Machine-learning estimates, not calculations

compound	symmetry	system	method	migration barrier [eV]
ZnS	F-43m	Br migration by the vacancy mechanism, zinc-blende, on S's site, paired with a vacancy of S, charge +1	ML-estimated r²SCAN	2.59
4H-silicon carbide	-	diffusion of interstitial Nb, q = +2	ML-r²SCAN	2.74